The following values are all machine-learning estimates of the named functional's results, rather than calculations or measurements. Some random noise has been added.

Property: interfacial dopant segregation energy; system: an interface between scandium monogermanide (CrB type) and SiGe(100) containing the Zn interstitial (remark: an idealized interface); ML-DFT (r2SCAN) value: -0.77 eV.
The ML-hybrid DFT (HSE06) functional places the pairing energy for neutral defects (energy cost of separating the pair) for a defect pair of the copper interstitial and a selenium-for-oxygen substitution in bixbyite In2O3 at about 0.12 eV.
Within the ML-hybrid DFT (HSE06) approximation, the binding energy E$_{b}$ (neutral defects, positive = bound) for an oxygen monovacancy paired with titanium in an interstitial position in ZnO takes the value 1.0 eV.
Going by ML-DFT (r2SCAN), the interface segregation energy (lowest-energy interface site minus semiconductor bulk site) for the yttrium/silicon(110) heterointerface hosting Na at an interstitial site (remark: an idealized interface) should be about -2.8 eV.
This section concerns an extra Sc atom between lattice sites at the plane of contact between a-Al₀.₆Si₀.₄O₁.₇ and silicon(100) (remark: an idealized interface; a learned potential made the glass), whose interfacial segregation energy (energy at the preferred interface site, taking the semiconductor interior as zero) in ML-DFT (r2SCAN) is -2.2 eV.
Next is a Ga_{Si}-Sr_{Si} pair in 3C-SiC, where ML-hybrid DFT (HSE06) puts the binding energy (positive if they attract) (between neutral defects) at about 0.3 eV.
For C on a host lattice site at the boundary between silicon(110) and a film of platinum ditelluride (remark: an idealized interface), the ML-DFT (r2SCAN) segregation energy (final minus initial energy as the dopant leaves the semiconductor interior for the best interface site) is 0.5 eV.
Using ML-hybrid DFT (HSE06), we find that the interstitial binding energy (relative to the existing neutral cluster and a distant neutral interstitial, positive if bound) for the vacancy-centred S4V cluster in diamond-cubic Ge (Fd$\bar{3}$m) after capturing an extra Ag atom between lattice sites is 1.9 eV.
With the ML-hybrid DFT (HSE06) functional, the complex binding energy (isolated defects minus complex) for neutral defects for a Fe dopant on a Si site complexed with a Sn dopant on a N site in sinoite (disilicon dinitride oxide) works out to 4.26 eV.
For indium at a substitutional site next to interstitial boron (In_Ge–Bᵢ) in diamond-cubic Ge (Fd3̄m), we find the ML-hybrid DFT (HSE06) binding energy (positive if they attract) (between neutral defects) to be about 1.24 eV.
ML-hybrid DFT (HSE06) | the Mg_{Si}–Nb_{Ge} center in zincblende Si0.5Ge0.5 (alloy with ordered site occupancy) | pair binding energy for neutral pair from neutral constituents (positive if bound) | 1.9 eV
For N occupying one Si site at the plane of contact between a-HfO₁.₂₂N₀.₅₂ and SiGe(100) (remark: an idealized interface; a learned potential made the glass), we find the ML-DFT (r2SCAN) interfacial segregation energy (energy at the preferred interface site, taking the semiconductor interior as zero) to be about -1.9 eV.
In this work, the energy of segregation (dopant at the optimal interface site minus dopant in the semiconductor) for Al at an interstitial site at the plane of contact between molybdenum and SiGe(110) (remark: an idealized interface) at the ML-DFT (r2SCAN) level is -3.06 eV.
In the ML-DFT (r2SCAN) description of an extra Fe atom between lattice sites at the chromium (bcc)/silicon(100) interface (remark: an idealized interface), the segregation energy (minimum dopant energy over interface sites minus its energy within the semiconductor) is -2.1 eV.
